Machine-learning estimates for materials that may not exist:

When Fm-3m PbTe (110) on Pnma LaScO<sub>3</sub> (100) is calculated with ML-r²SCAN+rVV10 with HSE06 band edges, the valence-band edge of the film above that of the substrate is 2.67 eV.
We ran ML-r2SCAN meta-GGA on a (001)-oriented surface of Y<sub>6</sub>CdIn<sub>5</sub> in Immm and found that its r²SCAN adsorption energy of CH<sub>3</sub> is -0.01 eV.
When bismuth in copper at 750 K is calculated with ML-r2SCAN meta-GGA, the free energy of grain boundary segregation is -1.02 eV.
When the (110) surface of BaSrScTaO6 in F-43m (from the bulk band edges) is calculated with ML-r2SCAN meta-GGA, the ionization potential (IP) is 6.32 eV.
We ran ML-r2SCAN meta-GGA on a dilute W solute in Cu in Fm-3m and found that its enthalpy of dissolution of the solute from its elemental form is 2.58 eV.
When the Sb (0001)/VC (001) interface is calculated with ML-r²SCAN+rVV10 (remark: this method failed a lab check), the work of interfacial separation per unit area is 0.61 J m-2.
When the β-(Al<sub>x</sub>Ga<sub>1−x</sub>)<sub>2</sub>O<sub>3</sub> (x = 0.125)/β-Al<sub>0.75</sub>In<sub>0.5</sub>Ga<sub>0.75</sub>O<sub>3</sub> heterojunction, strained to β-Al<sub>1.5</sub>Ga<sub>0.5</sub>O<sub>3</sub> (−201) is calculated with an ML model of a dielectric-dependent hybrid+SOC (remark: this method failed a lab check), the valence-band edge of the first layer above that of the second layer is -0.39 eV.
When amorphous SbSe (atomic ratio Sb:Se = 34:66) is calculated with ML-r²SCAN+D3 (remark: a learned potential made the glass), the predicted band gap E<sub>g</sub> excluding band-tail states is 1.12 eV.
We ran ML-r²SCAN+rVV10 on the (010) surface of TlSbO2 in Cc and found that its ionization potential (IP) is 5.06 eV.
We ran ML-r²SCAN+rVV10 on amorphous Ca22Sb14Se64 (remark: a learned potential made the glass) and found that its E is 26.3 GPa.
We ran ML-r²SCAN+rVV10 with HSE06 band edges on monolayer ZrS3 on Mo(100) (remark: this method failed a lab check) and found that its Schottky barrier to the conduction band is -0.02 eV.
We ran ML-r²SCAN+rVV10 with HSE06 band edges on Fm-3m Ag (111)/I4/mmm Ba<sub>2</sub>SnO<sub>4</sub> (001) (remark: this method failed a lab check) and found that its Schottky barrier to the conduction band is 1.95 eV.
We ran an ML model of a dielectric-dependent hybrid+SOC on BaZr0.25Ti0.75O3/YSc0.5Lu0.5O3 on Ba0.5Pb0.5SnO3(001) (remark: this method failed a lab check) and found that its conduction-band edge of the second layer above that of the first layer is 3.30 eV.
We ran ML-r²SCAN+rVV10 on SrCaNI in R3m and found that its m<sub>h</sub> is 9.5 m0.
When Sc<sub>i</sub> migration in Sc<sub>8</sub>Cr<sub>9</sub>Mo<sub>3</sub>O<sub>48</sub> in R-3 (ion charge: 1, path: the easiest) is calculated with ML-HSE06 on a learned potential's paths, the diffusion barrier is 1.55 eV.
We ran ML-r²SCAN+rVV10 on ordered LiTe<sub>0.5</sub>S<sub>1.5</sub> in P2<sub>1</sub>/c and found that its m<sub>h</sub> is 0.67 m0.
We ran ML-r²SCAN+rVV10 on KLiBiCl5 in C2/c, #15 and found that its κ<sub>L</sub> (avg., isotopically pure, 300 K, r2SCAN-BTE) is 0.57 W/(m·K).
We ran ML-r²SCAN+rVV10 on ThSc<sub>2</sub>Mn<sub>2</sub>WS<sub>9</sub> in R3 and found that its m<sub>h</sub> is 3.5 m0.
When Y<sub>2</sub>Rh<sub>3</sub>Ir in R-3m is calculated with ML-r2SCAN meta-GGA, the modulus of rigidity (G) is 72 GPa.
We ran ML-r²SCAN+rVV10 with HSE06 band edges on Fm-3m PrH<sub>2</sub> (111)/C2/c Lu<sub>2</sub>CO<sub>5</sub> (10-1) (remark: this method failed a lab check; 4f levels left out) and found that its Schottky barrier to the conduction band is 1.39 eV.
When a film of Ni<sub>2</sub>B on H-terminated diamond (111) is calculated with ML-r2SCAN meta-GGA, the interface energy E<sub>int</sub> is 1.36 J m-2.
When Cmce Ga (001)/P6<sub>3</sub>mc BeO (11-20) is calculated with ML-r²SCAN+rVV10 with HSE06 band edges (remark: this method failed a lab check), the Schottky barrier to the conduction band is 4.72 eV.
We ran ML-DFT (PBEsol) on Lu<sub>2</sub>LiIn<sub>2</sub>Sn<sub>4</sub> in Cmmm and found that its K<sub>0</sub> is 60 GPa.
We ran ML-r²SCAN+rVV10 on amorphous AgAsSbTe (atomic ratio Ag:As:Sb:Te = 28:18:26:28) (remark: a learned potential made the glass) and found that its mass per unit volume is 6.72 g/cm³.